Task: estimate the ML-r2SCAN+rVV10 result for two-layer Ni₂BiTe₂ (remark: this method failed a lab check).
Answer: work of separation W_sep 0.44 J/m²

Q: What does ML-r2SCAN give for the neutral V_F defect in ZnAlNOF₆ [Imma] (F-rich chemical potentials)?
A: The formation energy E_f is 3.7 eV.

Q: What does ML-r2SCAN give for La2NiAl10 [I4/mmm]?
A: The electron-phonon resistivity at 300 K is 26 μΩ-cm.

Q: What does ML-r2SCAN+rVV10 give for LaH₂CN₁₀O₆ [R3̄]?
A: The conduction-band effective mass is 22 m_e.

Task: estimate the ML-r2SCAN+rVV10 result for KSmSe₂ [R3̄m] (remark: without LO-TO splitting).
Answer: maximum zone-center phonon frequency (no LO-TO splitting) 181 1/cm

Task: estimate the ML-r2SCAN result for magnesium germanium nitride [I4̄2d].
Answer: static dielectric constant ε_0 9

Q: What does ML-r2SCAN give for CaMgCuF₆ [C2/c]?
A: The E_f is -3.3 eV atom⁻¹.

Q: What does ML-r2SCAN+rVV10 give for the (130) surface of Sr2HgAs2 [Cmc21]?
A: The surface energy σ is 0.8 J/m².

Task: estimate the ML-r2SCAN+rVV10 result for zinc tungsten silicon oxide glass (Zn₀.₅₇W₀.₂₂Si₀.₂₁O₁.₆₅) (remark: a learned potential made the glass).
Answer: energy of formation -2.1 eV atom⁻¹

Q: What does ML-r2SCAN give for barium disulfate [P1̄]?
A: The high-frequency dielectric constant ε_∞ is 2.3.

Q: What does ML-r2SCAN with HSE06's shift give for amorphous Si27Te27S46 (remark: a learned potential made the glass; this method failed a lab check)?
A: The predicted Tauc gap is 1.4 eV.

Task: estimate the ML-r2SCAN+rVV10 result for boron silicon germanium oxide glass (B₀.₅₆Si₀.₄Ge₀.₀₄O₁.₇₂) (remark: a learned potential made the glass).
Answer: mass density ρ_m 2.1 g/cm^3

Q: What does ML-r2SCAN+rVV10 give for Ru₂RhSn [I4/mmm]?
A: The E_f is 0.0 eV atom⁻¹.

Task: estimate the ML-r2SCAN result for KZnRuF₆ [P3̄1c].
Answer: hole effective mass m_h* 33 m_e

Q: What does ML-r2SCAN give for Ba₃Y₃Ti₄AsO₁₈ [R3m]?
A: The conduction-band effective mass is 4 m_e.

Task: estimate the ML-r2SCAN and HSE06 result for NaPdF₃ [Pm3̄m].
Answer: static dielectric constant ε_0 8

Task: estimate the ML-HSE06 with spin–orbit coupling result for the junction between ZnO and Mg₀.₃₇₅Cd₀.₁₈₇₅Zn₀.₄₃₇₅O, pseudomorphic on ZnO(0001) (remark: this method failed a lab check).
Answer: conduction band offset ΔE_c (positive if lower in ZnO) 0.0 eV

Q: What does ML-r2SCAN+D3 give for Te-Ge-Sb glass (33 at.% Ge and 16 at.% Sb, balance Te) (remark: a learned potential made the glass)?
A: The ΔE_f is 0.0 eV atom⁻¹.

Q: What does ML-HSE06 give for the V_N defect in CuBe₂P₂N₅ [C222₁] (remark: further charges may be stable)?
A: The (1+/0) defect level above the top of the valence band is 1.5 eV.

Q: What does ML-r2SCAN give for the neutral V_N defect in Sc₂ZrN₂ [Immm] (N-rich chemical potentials)?
A: The formation energy E_f is 4.7 eV.

Task: estimate the ML-r2SCAN result for Cs₂Zr₂Tl₂GeTe₇ [P2₁/c].
Answer: hole effective mass m_h* 0.7 m_e

Task: estimate the ML-r2SCAN result for Sr₉Ca₃Mn₈Ni₃₆ [Cmc2₁].
Answer: shear modulus G 42 GPa

Q: What does ML-r2SCAN on a learned potential's paths give for V_Tl migration in Tl₂Si₂O₇ [C2/m] (ion charge: 3, path: the easiest)?
A: The migration barrier is 1.5 eV.

Q: What does ML-HSE06 give for Cs₂Rb₂MoWSe₈ [P1̄]?
A: The predicted band gap is 1.4 eV.

Q: What does ML-r2SCAN give for Eu3Co [Pnma]?
A: The predicted band gap is 0.0 eV.

Task: estimate the ML-HSE06 result for the N_O defect in InGaO₃ [R3̄] (remark: further charges may be stable).
Answer: acceptor ionization energy (0/1-) 2.2 eV

Task: estimate the ML-HSE06 result for LiMg(SO4)F [C2/m].
Answer: high-frequency dielectric constant ε_∞ 2.2

Task: estimate the ML-r2SCAN result for HfSn₂O₆ [Cmmm] (T = 300 K).
Answer: lattice thermal conductivity κ_pure of isotopically pure material 30 W/(m K)

Task: estimate the ML-r2SCAN result for the (001) surface plane of Sc₅Se₇ [C2/m].
Answer: surface energy σ 0.5 J/m²

Task: estimate the ML-r2SCAN result for the dilute limit of Ca doping in beta-titanium.
Answer: enthalpy of solution from the pure element 2.0 eV

Q: What does ML-HSE06 with spin–orbit coupling give for the junction between ZnSSe (Se content 68.75%) and AlAsSb (Sb content 25%), pseudomorphic on Ge(110) (remark: this method failed a lab check)?
A: The valence band offset ΔE_v (positive if lower in AlAs₀.₇₅Sb₀.₂₅) is -1.2 eV.

Q: What does ML-PBEsol with spin–orbit coupling give for TePd₂ [P6₃/mmc]?
A: The electron-phonon resistivity at 300 K is 32 μΩ-cm.